Estimated by a model fitted to DFT

At the estimated r2SCAN+rVV10 level, AlB2(10-11) on top of Ni3Si(111) shows a work of separation of 3.6 J/m².
According to estimated r2SCAN+rVV10, Pm-3m PrHg(100) on Immm V3B4(001) has a work of separation of 3.1 J/m².
According to estimated r2SCAN+rVV10, TiAlN2(110) [rock salt (100)] on top of ThN(100) has a work of separation of 1.3 J/m².
At the estimated r2SCAN+rVV10 level, CaTiO3(001) on top of cubic ZnS(110) shows a work of separation of 1 J/m².
At the estimated r2SCAN+rVV10 level, Ta2B(001) on top of V3B2(100) shows a work of separation of 5.9 J/m².
According to estimated r2SCAN+rVV10, Fm-3m Li2Te(110) on I4/mmm Sr3Ti2O7(001) has a work of separation of 0.5 J/m².
At the estimated r2SCAN+rVV10 level, a Sr(001)/HfN(001) stack (remark: this method has passed no lab check, and failed one on pairs that react) shows a work of separation of 1 J/m².
According to estimated r2SCAN+rVV10, YPt3(110) on top of ScB2(11-20) has a work of separation of 4.9 J/m².
According to estimated r2SCAN+rVV10, Nb3Ge(100) on top of Dy(0001) has a work of separation of 3.2 J/m².
According to estimated r2SCAN+rVV10, ZrGe(001) on top of ScPt(111) has a work of separation of 2.5 J/m².
According to estimated r2SCAN+rVV10, I4/mmm Pt2Si(101) on P4/nmm BaHfN2(001) (remark: this method failed a lab check: work of separation) has a work of separation of 1.2 J/m².
At the estimated r2SCAN+rVV10 level, P63/mmc Be(0001) on F-43m GaAs(111)B (remark: this method failed a lab check: work of separation) shows a work of separation of 1.4 J/m².